Estimates, from a fitted model

For each compound: ML-estimated total thermal conductivity [W/mK]; ML-estimated volume per atom [Å³ per atom]; ML-estimated volume modulus [GPa]; ML-estimated heat of formation [eV/atom]
AuAlSe2 (I-42d) = 0.9 23 64 -0.61
cubic Ag3NbS3.97Se0.03 (No. 215) = 1.1 25 25.8 -0.53
RbBaBe2B2O6F = 2.2 12.4 62 -3.0
monoclinic Ca4ErB3Se10 (No. 8) = 1.0 24 40.2 -1.3
Mg4TiSiGe2 = 2.8 19.2 68 -0.37
B6FeO2 = 18 8.1 176 -0.9
Ba0.6Sr0.4SnO3 (barium strontium tin oxide) = 3.7 13.6 166 -2.6
Mg2C = 20 13.5 98 -0.06
LiEr0.81Pr0.19F4 = 3.5 12.1 81 -4.0
potassium calcium fluoride = 4.4 16.8 50 -3.7
Ta3.7Nb1.3Si3 (tantalum niobium silicide) = 20 15.7 219 -0.61
Cu3NbS3.48Se0.52 = 2.8 20 44.8 -0.69
BiSbS3 = 0.79 25 34.2 -0.31
CsTl6Cr5As2S14 = 0.60 24 32.3 -0.65
Mg3Sn3As2P8 = 2.2 22 54 -0.32
Ca3.1La0.9Bi3 intermetallic = 1.2 32 41.6 -1.1
HgTe0.8S0.2 = 0.63 31 47.7 -0.16
tetragonal Nd0.2In0.8Cu0.68Ag0.3Te2 (No. 122) = 0.9 30 40.0 -0.45
Cd0.84Be0.036Hg0.004Mg0.12Se = 2.0 27 53 -0.78
EuS3 (europium sulfide) = 2.5 22 46.3 -1.4
CaSmSeO = 3.9 21 69 -2.8
ErSi2 = 28 17.6 97 -0.56
LiFe2Cl5 (lithium iron chloride) = 1.4 21 25.3 -1.4
NbEu3O7 = 1.5 13.7 138 -3.4